Q: What does ML-r²SCANh give for C14H15NOS [Pc, monoclinic] (remark: without LO-TO splitting)?
A: The maximum zone-center phonon frequency (no LO-TO splitting) is 3152 cm-1.

Task: estimate the ML-HSEsol result for Mg2CuTe3 [P3m1] (remark: without LO-TO splitting).
Answer: maximum zone-center phonon frequency (no LO-TO splitting) 280 cm-1

Q: What does ML-r2SCAN meta-GGA give for YAl3N4 [Pmn21, orthorhombic] (remark: without LO-TO splitting)?
A: The maximum zone-center phonon frequency (no LO-TO splitting) is 791 cm-1.

Task: estimate the ML-r²SCAN+rVV10 result for Ca2Ag2TeSeS [Cm] (remark: without LO-TO splitting).
Answer: maximum zone-center phonon frequency (no LO-TO splitting) 259 cm-1

Q: What does ML-r2SCAN meta-GGA give for CrWO6 [P21/c] (remark: without LO-TO splitting)?
A: The maximum zone-center phonon frequency (no LO-TO splitting) is 1110 cm-1.

Q: What does ML-r2SCAN meta-GGA give for SrTeO4 [I41/amd] (remark: without LO-TO splitting)?
A: The maximum zone-center phonon frequency (no LO-TO splitting) is 840 cm-1.

Q: What does ML-r2SCAN meta-GGA give for Sm4Nb6Al6Zn2O25 [I4/mmm, tetragonal] (remark: without LO-TO splitting)?
A: The maximum zone-center phonon frequency (no LO-TO splitting) is 831 cm-1.

Task: estimate the ML-r2SCAN meta-GGA result for Sc2Zr2O7 [C2/m] (remark: without LO-TO splitting).
Answer: maximum zone-center phonon frequency (no LO-TO splitting) 851 cm-1

Task: estimate the ML-r²SCAN+U result for YFe3(BO3)4 [P3121] (remark: without LO-TO splitting).
Answer: maximum zone-center phonon frequency (no LO-TO splitting) 1326 cm-1

Task: estimate the ML-r²SCAN+rVV10 result for Ba2FeSe3 [Pnma] (remark: without LO-TO splitting).
Answer: maximum zone-center phonon frequency (no LO-TO splitting) 239 cm-1

Q: What does ML-r²SCAN+rVV10 give for H16C20SN10 [Pmmn, orthorhombic] (remark: without LO-TO splitting)?
A: The maximum zone-center phonon frequency (no LO-TO splitting) is 3454 cm-1.

Q: What does ML-r2SCAN meta-GGA give for PbSiO4 [C2/c, monoclinic] (remark: without LO-TO splitting)?
A: The maximum zone-center phonon frequency (no LO-TO splitting) is 957 cm-1.

Q: What does ML-r²SCAN+rVV10 give for CaSr3Se4 [Cmmm] (remark: without LO-TO splitting)?
A: The maximum zone-center phonon frequency (no LO-TO splitting) is 203 cm-1.

Q: What does ML-r²SCAN+rVV10 give for Ba2LuGaSe5 [Cmc21, orthorhombic] (remark: without LO-TO splitting)?
A: The maximum zone-center phonon frequency (no LO-TO splitting) is 277 cm-1.

Task: estimate the ML-r2SCAN meta-GGA result for TiFe2GaC2 [P63/mmc, hexagonal] (remark: without LO-TO splitting).
Answer: maximum zone-center phonon frequency (no LO-TO splitting) 752 cm-1

Task: estimate the ML-r²SCAN+U result for MnThSb2O8 [P-1, triclinic] (remark: without LO-TO splitting).
Answer: maximum zone-center phonon frequency (no LO-TO splitting) 750 cm-1